Surrogate-model predictions

At the ML-HSE06 level, diffusion of Si-site Li via Si vacancies in 4H-silicon carbide (singly negative) shows a migration barrier of 4.52 eV.

According to surrogate HSE06, the (Ag_Si–O_N) defect complex in β-silicon nitride (remark: shallow levels aren't counted) has an E_c − ε(+1/0) of 5.49 eV.

At the ML-predicted HSE06 level, the (V_S–Cu_i) defect complex in 2H-molybdenum disulfide shows a pairing energy for V_S× + Cu_i• ⇌ (V_S–Cu_i)• (energy cost of separating the pair) of 0.87 eV.

At the ML-HSE06 level, diffusion of B-site Re via B vacancies in zinc-blende boron arsenide (net charge 0) shows a migration barrier of 3.81 eV.

At the surrogate HSE06 level, the (La_Zr–S_O) defect complex in m-zirconia (remark: shallow levels aren't counted) shows an ε(+1/-1) − E_v of 2.19 eV.

At the ML-predicted HSE06 level, a Sc-for-Ce substitution complexed with the vanadium interstitial in ceria (CeO2) (Fm-3m, #225) (remark: shallow levels aren't counted) shows an ε(0/-1) − E_v of 3.21 eV.

According to ML-estimated HSE06, diffusion of Ga-site Sr via Ga vacancies in zinc-blende gallium arsenide (net charge -4) has a migration barrier of 2.46 eV.

At the ML-r2SCAN level, S migration by the vacancy mechanism in ZrSiO4 (I41/amd) (zircon-type, on O's site, paired with a vacancy of O, charge +2) shows a migration barrier of 2.34 eV.

At the ML-predicted HSE06 level, Sb on Si's site next to interstitial H in zinc-blende SiGe (F-43m) (an ordered alloy) (remark: shallow levels aren't counted) shows an ε(+2/0) − E_v of 0.06 eV.

According to ML-predicted r2SCAN, interstitial W (W_i) diffusion in zinc-blende aluminum arsenide (net charge 0) has a migration barrier of 1.49 eV.

According to ML-estimated r2SCAN, interstitial Ti (Ti_i) diffusion in zinc-blende ZnS (doubly positive) has a migration barrier of 1.2 eV.

At the surrogate HSE06 level, Sn on C's site next to interstitial Cl in C (Fd-3m) shows a pairing energy for Sn_C× + Cl_i′ ⇌ (Sn_C–Cl_i)′ (energy cost of separating the pair) of 0.91 eV.